Machine-learning estimates, not calculations

1. 3C-silicon carbide, pair made of aluminum incorporated on the carbon sublattice and germanium incorporated on the silicon sublattice: ML-estimated HSE06 hybrid DFT complex binding energy (Fermi energy at the conduction band edge, positive means attraction) -0.06 eV
2. hexagonal boron nitride (space group P63/mmc), selenium diffusing interstitially, charge state +2: estimated r2SCAN meta-GGA migration barrier 0.38 eV
3. alpha-gallium(III) nitride, pair made of carbon at an interstitial site and fluorine at an interstitial site: ML-HSE06 hybrid DFT complex binding energy (C_i (q = 0) + F_i (q = -1) ⇌ (C_i–F_i) (q = -1), positive means attraction) 0.94 eV
4. monoclinic hafnia, pair made of boron incorporated on the hafnium sublattice and hydrogen at an interstitial site: estimated HSE06 hybrid DFT complex binding energy (neutral defects, positive means attraction) 5.82 eV
5. α-Al2O3 (space group R-3c), Cu on Al's site next to Re on Al's site: ML-HSE06 hybrid DFT complex binding energy (Cu_Al (q = -1) + Re_Al (q = +2) ⇌ (Cu_Al–Re_Al) (q = +1), positive means attraction) 1.32 eV
6. diamond cubic silicon, pair made of chromium at an interstitial site and iron at an interstitial site: ML-HSE06 hybrid DFT (remark: shallow levels aren't counted) (0/+1) charge transition level above the VBM 1.03 eV
7. β-gallium(III) oxide (space group C2/m), diffusion of the Br_O-V_O complex, charge state +1: estimated r2SCAN meta-GGA migration barrier 3.58 eV